Machine-learned estimates follow: all values approximate what the named method would give, and none is a calculation or measurement. Some random noise has been added.

ML-estimated r2SCAN dopant segregation energy (positive if the dopant prefers the semiconductor interior to every interface site) for one Cl atom in an interstitial position where ScPt3 meets Si(001) (remark: an idealized interface): about -2.79 eV.
What does ML-estimated HSE06 give for the cumulative binding energy of a vacancy with one Be and two Al on neighbouring lattice sites in germanium (remark: all defects neutral)? 1.4 eV.
When an interface holding O at 1.50 monolayer coverage between Bi(0001) and NiGe(011) (MnP structure) (remark: this method has passed no lab check, and failed one on pairs that react) is treated with ML-estimated r2SCAN+rVV10, the relaxed work of separation (impurity left on the energetically preferred surface) is about 1.1 J/m².
With ML-estimated HSE06, the neutral-state binding energy for a single As atom replacing Al and Y substituting for Al on neighbouring sites in LaAlO3 (R-3c) is about 0.84 eV.
Modelling Ni(111) in contact with Al2O3(100) (β-gallia structure) across an interface containing N at 2.0 atoms per nm² (remark: this method failed a lab check: a work of adhesion's change between two substrates) with ML-estimated r2SCAN+rVV10, one finds that the interfacial work of separation is about 0.75 J/m2.
The ML-estimated r2SCAN bulk-to-interface segregation energy for the LaPt5 (relaxed from COD 1523073)/Ge(111) interface with Au at an interstitial site (remark: an idealized interface) is -2.37 eV.
